Estimated by a model fitted to DFT

[ML-r2SCAN+rVV10] antimony telluride (0001)/PdP2O6(210): work of separation = 0.6 J/m²
[ML-r2SCAN+rVV10] scandium arsenide (100)/calcium orthostannate (010) (remark: this method failed a lab check: work of separation): work of separation = 1.37 J/m²
[ML-r2SCAN+rVV10] Ti-terminated Ti2AlN(0001)/cadmium(0001) interface (remark: this method has passed no lab check, and failed one on pairs that react): work of separation = 3.05 J/m²
[ML-r2SCAN+rVV10] BaPd(010)/AgScO2(01-12) (remark: this method failed a lab check: work of separation): work of separation = 0.83 J/m²
[ML-r2SCAN+rVV10] fcc cobalt(100)/gallium arsenide (100) (remark: this method failed a lab check: work of separation): work of separation = 2.53 J/m²
[ML-r2SCAN+rVV10] Imm2 Cu2SnTe3(101) on R-3m TlBiS2(0001) (remark: this method failed a lab check: work of separation): work of separation = 0.33 J/m²
[ML-r2SCAN+rVV10] lanthanum rhodate (100)/silver sulfate (011): work of separation = 1.42 J/m²
[ML-r2SCAN+rVV10] silver(100)/cadmium bromide (0001) [4H polytype] (remark: this method failed a lab check: work of separation): work of separation = 0.39 J/m²
[ML-r2SCAN+rVV10] thorium(100)/hexagonal molybdenum ditelluride (0001) (remark: this method failed a lab check: work of separation): work of separation = 1.21 J/m²
[ML-r2SCAN+rVV10] R3m NiS(11-20) on I4/mmm Tb2O2Te(101) (remark: this method failed a lab check: work of separation): work of separation = 1.09 J/m²
[ML-r2SCAN+rVV10] Immm Nb3B4(001) on P42/mnm SnO2(100) (remark: this method failed a lab check: work of separation): work of separation = 3.7 J/m²
[ML-r2SCAN+rVV10] potassium magnesium hydride (110)/copper gallium diselenide (110): work of separation = 1.06 J/m²